Calculated results with some random noise added

Crystal  Symmetry  System  Functional  Remark  Result
α-Al2O3  -  V(O)–V(O)  approximate HSE06  -  (+1/0) level relative to the valence band maximum 4.89 eV
hafnium oxide (HfO2)  Pca2_1  diffusion of interstitial potassium, polar orthorhombic, q=+1  approximate r2SCAN  -  barrier to migration in the [1 0 0] direction 1.45 eV
monoclinic ZrO2  P21/c  Sr on Zr's site next to a vacancy of O  approximate HSE06  the host may rearrange around Sr_Zr–v_O(+2); the host may rearrange around Sr_Zr(+2)  binding energy of the complex (positive = bound) for Fermi level at the host's own trapped hole's level 0.6 eV
monoclinic Ga2O3  -  Cl(O)–N(O)  approximate HSE06  Cl_O–N_O(+4) may not be converged  binding energy of the complex (positive = bound) for Fermi level at the host's own trapped hole's level -2.37 eV
GaN  P63mc  O migration by the interstitial mechanism, wurtzite, charge 0  approximate r2SCAN  -  Em in the (0 0 1) plane 1.38 eV
hafnium zirconium oxide (HfZrO4)  Pc  diffusion of interstitial germanium, ordered ferroelectric, q=+4  approximate r2SCAN  -  barrier to migration in the [1 0 0] direction 2.16 eV
4H-SiC  P63mc  Be on Si's site next to Cl on C's site  approximate HSE06  -  (0/−1) level relative to the valence band maximum 3.12 eV
beta-Si3N4  P6_3/m  Al(Si)–Ti(Si)  approximate HSE06  -  (0/−1) level relative to the valence band maximum 0.44 eV